Predictions of a model fitted to DFT for real and hypothetical materials.

When a HfN(100) contact to arsenene monolayer is calculated with ML-r²SCAN+rVV10, the unrelaxed interfacial cleavage energy is 1.71 J m⁻².